Values estimated by a neural network for known or invented materials.

Y11Co3Bi3P [P-1] | ML-r²SCAN+rVV10 | bulk modulus B0 61 GPa